Surrogate-model predictions

Formula  Theory  Remark  W_sep [J/m²]
trigonal GeO2(01-11) with a TaSb2(20-1) overlayer  ML-predicted r²SCAN+rVV10  this method failed a lab check: work of separation  1.37
ZnSnP2(100) with a CaCN2(01-12) overlayer  ML-predicted r²SCAN+rVV10  -  0.28
BeTe(110) with a Bi2In4S9(001) overlayer  ML-predicted r²SCAN+rVV10  -  0.92
P4/mmm PdHg(111) on Pm-3m SrTiO3(100)  ML-predicted r²SCAN+rVV10  this method failed a lab check: work of separation  1.1
Pm-3m NbO(100) on I-42d CuInTe2(001)  ML-predicted r²SCAN+rVV10  this method failed a lab check: work of separation  2.62
CoGa(110) with a TiSi2(001) [Cmcm] overlayer  ML-predicted r²SCAN+rVV10  -  2.94
BeTe(111)A with a Sc5Si3(0001) overlayer  ML-predicted r²SCAN+rVV10  this method failed a lab check: work of separation  2.28
A15 W(111) with a CoPt(100) overlayer  ML-predicted r²SCAN+rVV10  -  5.74
SrMoO4(101) with a Ta2Te3(20-1) overlayer  ML-predicted r²SCAN+rVV10  this method failed a lab check: work of separation  0.33
Pnma Ni3B(001) on I4/mmm Y2BiO2(001)  ML-predicted r²SCAN+rVV10  -  3.18
Ca3Ti2O7(100) with an Y2MoO6(100) overlayer  ML-predicted r²SCAN+rVV10  -  1.35
InGaAs2(112) [zincblende (110)] with a ZnTe(110) overlayer  ML-predicted r²SCAN+rVV10  -  1.16
CuAl(10-1) with an Al(100) overlayer  ML-predicted r²SCAN+rVV10  -  2.15
Sc3InN(100) with a HfMo2(110) overlayer  ML-predicted r²SCAN+rVV10  -  3.02
CaMg2As2(0001) with a RbLaS2(10-11) overlayer  ML-predicted r²SCAN+rVV10  -  0.51
P4/mbm Mo3B2(100) on P6222 CrSi2(10-10)  ML-predicted r²SCAN+rVV10  this method failed a lab check: work of separation  5.58
La2O2Te(101) with a Ni3Sn4(20-1) overlayer  ML-predicted r²SCAN+rVV10  this method failed a lab check: work of separation  0.99
Mg(0001) with a Pt2Te3(0001) overlayer  ML-predicted r²SCAN+rVV10  -  0.79
CoSn(20-21) with an In(110) overlayer  ML-predicted r²SCAN+rVV10  -  1.78
BiPO4(0001) with a HfS2(0001) overlayer  ML-predicted r²SCAN+rVV10  -  0.25
SrCl2(110) with a polar orthorhombic ZrO2(100) overlayer  ML-predicted r²SCAN+rVV10  -  0.68
KF(100) with a TiB(001) overlayer  ML-predicted r²SCAN+rVV10  this method failed a lab check: work of separation  0.81
LaMg3(100) with a ScRh3(100) overlayer  ML-predicted r²SCAN+rVV10  -  3.7
Zr5Si3(10-11) with a Bi(0001) overlayer  ML-predicted r²SCAN+rVV10  -  1.58